Learned estimates of DFT results for known or invented materials

| Compound | Symmetry | Theory | Estimated band gap [eV] |
|---|---|---|---|
| monoclinic AgCd2GaTe4 | Cm, no. 8 | ML-r2SCAN meta-GGA | 0.11 |
| orthorhombic NiPdAl2 | C222, no. 21 | ML-r2SCAN meta-GGA | 0.00 |
| orthorhombic Li4YMgN3 | C222, no. 21 | ML-r2SCAN meta-GGA | 2.50 |
| monoclinic Rb3CeAc2Te6 | C2/m, no. 12 | ML-r2SCAN+rVV10 | 1.17 |